formula	symmetry	system	method	remark	result
junction between In0.6875Al0.3125As0.0625Sb0.9375 and AlSb, (001) orientation, at the in-plane lattice constant of GaSb	-	-	ML-HSE06+SOC	this method failed a lab check	CBO (second layer − the first layer) 0.34 eV
AgNi6S8	R-3, #148	-	ML-r2SCAN	-	shear modulus μ 28.7 GPa
junction between Al0.9375Ga0.0625As0.1875Sb0.8125 and Al0.75Ga0.25Sb, (001) orientation, at the in-plane lattice constant of InP	-	-	ML-HSE06+SOC	this method failed a lab check	CBO (second layer − the first layer) -0.02 eV
a-In2O3–P2O5–Y2O3 (75 mol% In2O3, 18 mol% P2O5, 7 mol% Y2O3)	-	-	ML-r²SCAN with HSE06's shift	a learned potential made the glass; this method failed a lab check	predicted optical gap E_opt from Tauc extrapolation 2.87 eV
Na2CuF6	Pnnm, #58	-	ML-r2SCAN	-	formation energy from the elements -2.13 eV/atom
Mg3V2O5	C2/m, #12	-	ML-r²SCAN+U+rVV10	-	incompressibility 177 GPa
film of orthorhombic perovskite GdGaO3 (100) on cubic ZnS (111)A	-	-	ML-r²SCAN+rVV10	this method failed a lab check	interface separation energy 1.21 J/m2
MgRuGa2	Cmcm	-	ML-r2SCAN	-	incompressibility 107 GPa
BaLaMgRuO6	Pc, #7	neutral vacant O site, at the O-rich extreme	ML-r2SCAN	-	E_form 4.10 eV
BaNi2P4	Fddd, #70	(001)-oriented surface	ML-r2SCAN	-	surface energy γ 0.73 J/m2
IrO2 (110)–MoSi2N4 monolayer interface	-	-	ML-r²SCAN+rVV10	-	unrelaxed separation energy per unit area 0.51 J/m2
La2Ga	Pnma, #62	-	ML-r2SCAN	-	shear modulus μ 16.4 GPa